{"formula": "Sn2GeS4", "sg": "Fd-3m, no. 227", "xc": "ML-DFT (r2SCAN)", "G [GPa]": 16.9}
{"formula": "rubidium lanthanum tantalate", "sg": "Pbcn, no. 60", "xc": "ML-DFT (r2SCAN)", "heat of formation [eV atom⁻¹]": -3.21}
{"formula": "amorphous In84Fe9W7 oxide", "xc": "ML-r2SCAN with HSE06's shift", "remark": "a learned potential made the glass; this method failed a lab check", "predicted optical gap E_opt from Tauc extrapolation [eV]": 2.67}
{"formula": "Mg2CaZnSe4", "sg": "P-42c", "case": "neutral Se vacancy, Se-rich", "xc": "ML-r2SCAN+rVV10", "defect formation energy [eV]": 4.03}
{"formula": "Rb2Zr3Tl2SnSe6S3", "sg": "P-1, no. 2", "xc": "ML-G0W0 with spin-orbit coupling", "predicted electronic band gap [eV]": 1.66}
{"formula": "amorphous Ga–Se–S (7 at.% Ga, 76 at.% Se and 17 at.% S)", "xc": "ML-r2SCAN+rVV10", "remark": "a learned potential made the glass", "Young's modulus [GPa]": 13.1}
{"formula": "Li6Si3Te6S4", "sg": "P21, no. 4", "xc": "ML-DFT (r2SCAN)", "predicted electronic band gap [eV]": 1.78}
{"formula": "amorphous Si–As–Se (14 at.% Si, 23 at.% As and 63 at.% Se)", "xc": "ML-hybrid DFT (HSE06)", "remark": "a learned potential made the glass", "predicted E_g excluding tail states [eV]": 2.53}
{"formula": "NaErS2(10-11) [R-3m] on top of molybdenum trioxide (100) [Pnma]", "xc": "ML-r2SCAN+rVV10 with HSE06 band edges", "remark": "4f levels left out", "valence band lineup (film measured from the substrate) [eV]": 2.65}
{"formula": "ordered Ca0.75Sr0.25Ag", "sg": "Im-3m, no. 229", "case": "neutral calcium-site vacancy (VCa), Ca-rich", "xc": "ML-DFT (r2SCAN)", "defect formation energy [eV]": 1.56}
{"formula": "bilayer SnTeS", "xc": "ML-r2SCAN+rVV10", "remark": "this method failed a lab check", "ideal work of separation [J/m^2]": 0.267}
{"formula": "bilayer TcO3F", "xc": "ML-r2SCAN+rVV10", "remark": "this method failed a lab check", "ideal work of separation [J/m^2]": 0.277}
{"formula": "amorphous SiLaMgNbOx (Si:La:Mg:Nb = 84:9:3:4)", "xc": "ML-r2SCAN+rVV10", "remark": "a learned potential made the glass", "Young's modulus [GPa]": 63}
{"formula": "KAg2In3", "sg": "P6/mmm, no. 191", "xc": "ML-DFT (r2SCAN)", "intraband plasma frequency [eV]": 5.89}
{"formula": "FeCo3", "sg": "Pm-3m, no. 221", "xc": "ML-DFT (r2SCAN)", "electrical resistivity at 300 K [μΩ-cm]": 4.52}
{"formula": "YNiRhSi2", "sg": "I-4m2, no. 119", "case": "(116)-oriented surface", "xc": "ML-DFT (r2SCAN)", "work function φ [eV]": 4.06}
{"formula": "Ba0.5Ca0.5Zr0.5Hf0.5O3/PbSnO3 on Sr0.5Pb0.5TiO3(001)", "xc": "an ML model of a dielectric-dependent hybrid + SOC", "remark": "this method failed a lab check", "conduction band lineup (second layer measured from the first layer) [eV]": -1.71}
{"formula": "Ir2BiSi", "sg": "Pmmn, no. 59", "case": "(010)-oriented surface", "xc": "ML-DFT (r2SCAN)", "work function φ [eV]": 4.37}
{"formula": "Ca3PtSn5", "sg": "P-62m, no. 189", "case": "(10-11)-oriented surface", "xc": "ML-DFT (r2SCAN)", "surface energy γ [J/m^2]": 0.57}
{"formula": "cadmium telluride (110) with a Zr2Cu overlayer", "xc": "ML-r2SCAN with HSE06 band edges", "remark": "this method failed a lab check", "electron injection barrier [eV]": -0.09}
{"formula": "Ti4P3 on 6H-SiC(0001)", "xc": "ML-DFT (r2SCAN)", "interfacial energy σ [J/m^2]": 2.05}
{"formula": "Ba3ScIn3Ga3Sb9", "sg": "I-4m2, no. 119", "case": "(110)-oriented surface, from the bulk band edges", "xc": "ML-r2SCAN+rVV10", "ionization potential (IP) [eV]": 4.08}
{"formula": "Ti8Zn3CuGe4", "sg": "P4/mmm, no. 123", "xc": "ML-DFT (r2SCAN)", "intraband plasma frequency [eV]": 3.06}
{"formula": "monolayer WSe2 on HfSiS", "xc": "ML-r2SCAN+rVV10", "unrelaxed W_sep [J/m^2]": 0.30}